Machine-learning estimates, not calculations

Formula  Method  Remark  Work of separation [J/m²]
WC-type ZrTe(11-20) deposited on rhombohedral RbDyS2(11-20)  ML-predicted r²SCAN+rVV10  this method failed a lab check: work of separation  0.96
hexagonal BaAg5(10-10) deposited on cubic HfN(100)  ML-predicted r²SCAN+rVV10  -  1.62
cubic K2Pt(111) deposited on orthorhombic SnS(100)  ML-predicted r²SCAN+rVV10  -  0.5
P63/mmc Tl(0001) on C2/m HgCdO2(11-1)  ML-predicted r²SCAN+rVV10  this method failed a lab check: work of separation  0.81